Every entry in this file is a machine-learned estimate of what the listed functional would return, not a calculated or measured result. Some random noise has been added.

Property: overall cluster binding energy (all species neutral, positive when more stable than the fully separated parts); system: a vacancy whose nearest neighbours include two P and two Be in Si; surrogate HSE06 value: 6.6 eV.
The total binding energy (energy released on assembling the neutral cluster from isolated neutral defects) that surrogate HSE06 assigns to a vacancy decorated with one Te and three P on adjacent substitutional sites in germanium is 7.2 eV.
Modelling a pair of adjacent defects in SiGe (F-43m) comprising Hf occupying one Si site and one Ni atom in place of a host Si atom with surrogate HSE06, one finds that the association energy (energy released on pairing, with all species neutral) is 1.16 eV.
What does surrogate HSE06 give for the vacancy-dopant cluster binding energy (amount by which the neutral cluster lies below all its isolated neutral parts) of the AsS2V cluster in silicon? about 7.4 eV.
The short answer is that the surrogate HSE06 interstitial trapping energy (energy before capture minus energy after, neutral charge states throughout) for the complex formed when an extra Ni atom between lattice sites joins a vacancy whose nearest neighbours include one Sn in Si (Fd-3m) is 2.7 eV.
In surrogate HSE06, the binding energy (cost of moving the two defects far apart, all species neutral) associated with the nearest-neighbour configuration of one Ba atom in place of a host Si atom and Ni at an interstitial site in silicon is 2.1 eV.
In the surrogate HSE06 description of the Zr_Si substitutional defect immediately neighbouring a single Au atom replacing Si in SiGe, ordered as zinc blende (the real alloy is random), the pair dissociation energy (energy needed to split the neutral pair into isolated neutral defects) is 0.99 eV.
Checked the surrogate HSE06 pair binding strength (energy by which the neutral pair lies below its separate neutral constituents) for the nearest-neighbour configuration of interstitial Co and O substituting for Ge in SiGe, ordered as zinc blende (the real alloy is random) and got 2.23 eV.
The surrogate HSE06 data give the pair binding strength (energy by which the neutral pair lies below its separate neutral constituents) for substitutional S on the Si site paired with S occupying one Ge site at nearest-neighbour distance in SiGe (F-43m) as about 2.3 eV.
The total binding energy (neutral cluster relative to all its separate neutral parts, positive if bound) for a vacancy with three Bi and one N on neighbouring lattice sites in germanium, according to surrogate HSE06, is 6.47 eV.
Surrogate HSE06 puts the defect-defect binding energy for the nearest-neighbour configuration of F on the Si sublattice and Au at an interstitial site in SiGe, ordered as zinc blende (the real alloy is random) (remark: all defects neutral) at 3.0 eV.
Entry for the Sc interstitial attached to a vacancy decorated with two Zn on adjacent substitutional sites in silicon (remark: all defects neutral): surrogate HSE06 interstitial trapping energy = 3.2 eV.
The defect-pair binding energy (all species neutral, positive for attraction) obtained with surrogate HSE06 for the nearest-neighbour configuration of the La-on-Ge substitution and C at an interstitial site in SiGe (F-43m) is 2.54 eV.
